Estimates from a network trained on simulations for known or invented materials.

According to ML-r2SCAN+rVV10, non-crystalline S18Te34W48 (remark: a learned potential made the glass) has a ΔE_form of -0.01 eV/atom.
At the ML-r2SCAN, quasi-harmonic to first order level, TiCoB2 in Pmmn shows an average linear CTE at 300 K (r2SCAN) of 6.4 ×10⁻⁶ K⁻¹.
According to ML-DFT-r2SCAN, the (10-11) surface plane of Bi5Al3O12 in P63/mmc has a surface formation energy of 0.72 J m⁻².
According to ML-DFT-r2SCAN, NiCuSb in F-43m has a predicted bandgap of 0.00 eV.
At the ML-r2SCAN+rVV10 with HSE06 band edges level, P6/mmm BaAg5(0001) on R-3m Bi2Te3(0001) (remark: this method failed a lab check) shows a Schottky barrier height for electrons of -0.81 eV.
According to ML-r2SCAN with HSE06 band edges, 6H-SiC (0001) contacted by NbN (remark: this method failed a lab check) has a Schottky barrier height for electrons of 1.18 eV.
According to ML-DFT-r2SCAN, the (111) surface of Y3BiO6 in Ia-3 has an E_vac − E_VBM of 4.83 eV.
At the ML-r2SCAN+rVV10 with HSE06 band edges level, P4/nmm PbBrF(001) on I-42d AgGaS2(101), fit 2 shows a hole barrier from PbBrF into AgGaS2 of -1.59 eV.
According to ML-DFT-r2SCAN, LiPdH in P4/mmm has a G of 40.4 GPa.
According to ML-r2SCAN+rVV10, C8H16Cl2S2Te in C2/c has a m_e* of 2.52 m_e.
At the ML-r2SCAN with HSE06 band edges level, AlGaSb2 (110) contacted by TiB (remark: this method failed a lab check) shows a Schottky barrier height for electrons of 0.36 eV.
According to ML-r2SCAN+rVV10, Pt/S site exchange in PtGe2S in P21/c (charge: 0) has a ΔE for site exchange of a nearby atom pair of 2.01 eV.
At the ML-r2SCAN+rVV10 level, PtSe2 monolayer on a Pd (110) electrode shows a W_ad (unrelaxed) of 1.77 J m⁻².
According to ML-DFT-r2SCAN, CsTaWO6 in Pnma has a predicted bandgap of 3.30 eV.
At the ML-DFT-r2SCAN level, Na2Cd3Se2S4 in C2 (at 300 K) shows an isotopically pure κ_ph of 0.98 W/(m·K).
At the ML-r2SCAN, with HSE06's ε∞ level, Ga4Bi2SO11 in Pcca shows an ε(0) of 17.8.
According to ML-DFT-r2SCAN, crystalline Hf3AlC4 on amorphous Al2O3 (remark: a learned potential made the glass; this method failed a lab check) has an effective workfunction Φ_eff of 3.65 eV.
At the ML-r2SCAN+rVV10 level, the (001) surface of V4Zn5 in P21 shows a surface formation energy of 1.51 J m⁻².
At the ML-DFT-r2SCAN level, Zr-doped hcp-Co at 600 K shows a ΔG_seg (bulk → GB) of -0.90 eV.
According to ML-DFT-r2SCAN, Pm2NiCu3 in Pmm2 has a G of 18.0 GPa.
At the ML-r2SCAN+U level, Hf2SnTaO8 in Cmmm shows a m_e* of 1.80 m_e.
At the ML-r2SCAN with HSE06 band edges level, Ge (111) contacted by PdPb2 (remark: this method failed a lab check) shows a Schottky barrier height for electrons of 0.66 eV.
According to an ML model of the study of a defect (r2SCAN+rVV10, against HSE06's band edges), the B(i) defect in SrZn2Te3 in Cc (remark: further charges may be stable) has an E_form (mid-gap Fermi level, growth conditions favoring the defect) of 3.40 eV.
According to ML-DFT-r2SCAN, the (1 1 1) surface plane of ScBe2Zn in Fm-3m has a surface formation energy of 1.68 J m⁻².